# Surrogate-model predictions for known or invented materials (not first-principles results)

Formula; Space group; System; Functional; Remark; Result
amorphous Hf65Lu35 oxynitride with 50% N; -; -; ML-r²SCAN+rVV10; a learned potential made the glass; density 9.9 g/cm³
lanthanum dicarbide contact to gallium nitride (101̄0); -; -; ML-r²SCAN with HSE06 band edges; this method failed a lab check; electron barrier 0.9 eV
calcium indium sulfide CaIn₂S₄; Fd3̄m; antisite sulfur on the indium sublattice; ML-DFT-HSE06; further charges may be stable; transition level above valence band (+1/0) 1.3 eV
Ca-La-Co compound CaLa₂Co; R3̄m; -; ML-DFT-r2SCAN; -; bulk modulus 23 GPa
AgCuFeCoO4; P2/m; -; ML-r²SCAN+U; -; formation energy -1.1 eV per atom
GaAs/AlAs0.9375P0.0625 on GaSb(001); -; -; ML-HSE06 + SOC; this method failed a lab check; electron barrier from the first layer into the second 0.5 eV
ScRh contact to gallium antimonide (001); -; -; ML-DFT-r2SCAN; -; interface energy 0.5 J/m²
potassium tantalum molybdenum selenide KTaMo₂Se₆; P6̄2m; -; ML-DFT-r2SCAN; without LO-TO splitting; highest zone-center phonon frequency 312 cm⁻¹
amorphous Ge41As16Se43; -; -; ML-r²SCAN+rVV10; a learned potential made the glass; formation energy -0.1 eV/atom
amorphous Ge–As–Sb–Te–Se (12 at.% Ge, 41 at.% As, 15 at.% Sb, 19 at.% Te and 13 at.% Se); -; -; an ML model of a learned potential; -; density 5.1 g/cm³
titanium gallium boride Ti₂GaB₂; P4/mbm; -; ML-DFT-r2SCAN; -; formation energy -0.8 eV per atom
strontium calcium cerium oxide SrCaCe₂O₆; P2₁/c; interstitial oxygen; ML-DD-RSH-CAM; further charges may be stable; transition level above valence band (+1/0) 1.7 eV
lithium (110)/C-terminated ditungsten carbide (110) (ζ-Fe2N type); -; -; ML-r²SCAN+rVV10; this method failed a lab check; work of separation 2.5 J/m²
In0.125Ga0.875As0.6875P0.3125/AlSb on Ge(110); -; -; ML-HSE06 + SOC; this method failed a lab check; hole barrier from the first layer into the second -0.9 eV
Pd-Au-Sn compound Pd₃Au₂Sn; Cmmm; neutral palladium vacancy, Pd-rich; ML-DFT-r2SCAN; -; formation energy 0.8 eV
strontium titanium oxide SrTiO₃; Pnma; zinc incorporated on the titanium sublattice; an ML model of the study of a defect (r²SCAN, against HSE06's band edges); further charges may be stable; defect's formation energy in mid-gap, under the growth that favours it 0.4 eV